Surrogate-model predictions

estimated HSE06 run on 4H-SiC, substitutional gold on the carbon sublattice paired with phosphorus in place of one silicon atom (remark: shallow levels aren't counted) finished: transition level for +1/0 relative to the VBM = 0.99 eV